Rough figures, taken from calculations and perturbed at random

1. monoclinic ZrO2 (space group P21/c), complex of Hf at a Zr site and a V_Zr vacancy: approximate HSE06 (remark: the host may rearrange around Hf_Zr–v_Zr(-1); Hf_Zr–v_Zr can rearrange into a lower defect) transition level below conduction band (-1/-4) 3.06 eV
2. β-Ga2O3, complex of carbon at an oxygen site and hafnium on the gallium site: approximate HSE06 energy of the +1/-1 transition below the conduction band bottom 1.13 eV
3. α-Al2O3, nearest-neighbour configuration of the C-on-Al substitution and a vacancy on the Al sublattice: approximate HSE06 depth of the +2/+1 level below the CBM 6.82 eV